Approximate values from a learned model for real and hypothetical materials:

With ML-r²SCANh, we obtain for HfZr<sub>3</sub>TcO<sub>10</sub> [I4<sub>1</sub>/a] an E<sub>f</sub> of -3.34 eV per atom.

Calculations on glassy MgAlBON (27.4 at.% Mg, 14.2 at.% Al, 5.7 at.% B, 43.8 at.% O and 9 at.% N) with ML-r²SCAN+rVV10 (remark: a learned potential made the glass) yield a ρ of 2.88 g/cc.